Estimated by a model fitted to DFT

With ML-predicted r2SCAN+rVV10, we obtain for Al(001) on MgWO<sub>4</sub>(−111) (wolframite structure) (remark: this method failed a lab check: a work of adhesion's change between two substrates) a work of separation of 1.3 J/m².
Calculations on CsAu(110) [Pm-3m]/ZrS<sub>3</sub>(001) [P2<sub>1</sub>/m] with ML-predicted r2SCAN+rVV10 yield a work of separation of 0.4 J/m².